Si0.0625Ge0.9375/Zn0.25Mg0.75S on Si(110) by ML-HSE06 with spin–orbit coupling (remark: this method failed a lab check) → electron barrier from the first layer into the second 0.38 eV
GaP0.25As0.75/ZnS0.5Se0.25Te0.25 heterostructure, strained to GaAs (001) by ML-HSE06 with spin–orbit coupling (remark: this method failed a lab check) → electron barrier from the first layer into the second 0.10 eV